Estimated by a model fitted to DFT

## diamond, +1 state of mobile interstitial Ru
estimated HSE06 results
migration energy: 2.06 eV

## Al2O3, substitutional P on the O sublattice diffusing with a O vacancy with charge +1, corundum
surrogate r2SCAN results
diffusion barrier: 2.74 eV

## rutile SnO2, As substituting O and migrating via a O vacancy carrying total charge +1
estimated r2SCAN results
migration barrier: 2.56 eV

## bixbyite In2O3, W atom at an interstitial site carrying total charge +4
surrogate HSE06 results
long-range migration barrier: 1.89 eV

## HfO2, Fe(i)(0), monoclinic
ML-r2SCAN results
diffusion barrier: 2.32 eV

## AlAs (F-43m), interstitial Sb, q = -1, zinc-blende
ML-estimated r2SCAN results
migration barrier: 0.94 eV

## Hf0.5Zr0.5O2 in hafnia's polar orthorhombic form, with Hf and Zr in alternate (001) planes, Fe_i [+3]
ML-r2SCAN results
energy barrier for diffusion (excluding formation): 2.47 eV

## Ga2O3, P substituting O and migrating via a O vacancy carrying total charge +1, β-phase
ML-HSE06 results
diffusion barrier: 2.46 eV